{"compound": "sodium chloride (100)/cobalt disilicide (110) stack", "method": "ML-r²SCAN+rVV10", "remark": "this method failed a lab check", "work of separation [J/m²]": 0.32}
{"compound": "ScPd3(110)/rhombohedral lanthanum aluminate (11-20) stack", "method": "ML-r²SCAN+rVV10", "remark": "this method failed a lab check", "work of separation [J/m²]": 2.01}